Crystal; Space group; System; Functional; Surface energy σ [J/m2]
Ba2Ga (321); I4/mcm, no. 140; -; ML-r²SCAN; 0.40
SnMoPt6 (102); P4/mmm, no. 123; -; ML-r²SCAN; 1.57
Sr(N3)I (11-21); P-6m2, no. 187; -; ML-r²SCAN; 0.28
BaIn2Sn9; R-3m; (10-14) surface; ML-r²SCAN; 0.37
ScTc2C2; P-3m1; (0001) surface; ML-r²SCAN; 2.48
Zr3RhSi3; Pnma; (101) surface; ML-r²SCAN; 2.01
Zr6CuIn5 (010); Cmmm, no. 65; -; ML-r²SCAN; 1.33
Lu4B3C4 (01-1); P-1, no. 2; -; ML-r²SCAN; 1.47
V5Co8Pt2Rh5 (10-10); P-3m1, no. 164; -; ML-r²SCAN; 2.46
SrCu2Se2 (001); Pnma, no. 62; -; ML-r²SCAN; 0.62
Al3CoIr4 (111); P4/mmm, no. 123; -; ML-r²SCAN; 2.52
Ta2Nb2BPtSe4 (10-11); R-3m, no. 166; -; ML-r2SCAN+rVV10; 1.05